{"formula": "amorphous Ni at 3.254 g/cm³", "xc": "ML-r2SCAN+rVV10", "remark": "a learned potential made the glass", "formation energy [eV/atom]": 0.34}
{"formula": "monoclinic GaPdRhMn", "sg": "P2₁/m, No. 11", "xc": "ML-r2SCAN", "estimated energy gap [eV]": 0.00}
{"formula": "β-Ga₁.₅Al₀.₅O₃/β-Al₀.₂₅In₀.₂₅Ga₁.₅O₃ on a (010) β-In₀.₂₅Ga₁.₇₅O₃ substrate", "xc": "an ML model of a dielectric-dependent hybrid + spin-orbit coupling", "remark": "this method failed a lab check", "conduction band offset E_c(β-Al₀.₂₅In₀.₂₅Ga₁.₅O₃) − E_c(β-Al₀.₅Ga₁.₅O₃) [eV]": -0.42}
{"formula": "triclinic Ac₂Sr₂H₄O₇", "sg": "P1, No. 1", "xc": "ML-r2SCAN", "high-frequency dielectric constant": 3.32}